formula & symmetry & method & maximum phonon frequency [cm⁻¹] \\
\hline
LiLa$_2$YF$_{10}$ & I4/mcm & ML-DFT-r2SCAN & 543 \\
MnZnTe$_2$Au & Pm & ML-r2SCAN+rVV10 & 215 \\